Please note that all values here are machine-learned estimates of the indicated method's results, not actual calculations or measurements. Some random noise has been added.

Method: estimated HSE06; property: total vacancy-dopant binding energy; structure: a vacancy with one N and two S on neighbouring lattice sites in Ge (remark: all defects neutral); value: 6.35 eV.
For the relaxed work of separation (cost per unit area of detaching the film, with the impurity on the more favourable face) of the Ni(001)/TiN(001) (rock salt structure) stack with an amount of O equivalent to 1/2 ML between the layers (remark: not checked against measurements), estimated r2SCAN yields about 1.8 J/m2.
For the pairing energy (isolated neutral defects minus neutral pair, positive if bound) of the first-neighbour pair formed by Nb occupying one Si site and Ca occupying one Si site in silicon, estimated HSE06 yields 3.4 eV.
[estimated r2SCAN+rVV10] The relaxed work of separation (impurity left on the energetically preferred surface) for Ca(001)/ReB2(11-20) (rhenium diboride structure) with C at 1.75 monolayer coverage between film and substrate (remark: this method has passed no lab check, and failed one on pairs that react) is about 2.2 J/m2.
The estimated r2SCAN data give the segregation energy per atom (most stable interface position minus a position inside the semiconductor) for Li at an interstitial site at the interface that SiGe(110) forms with Nb (remark: an idealized interface) as -1.30 eV.
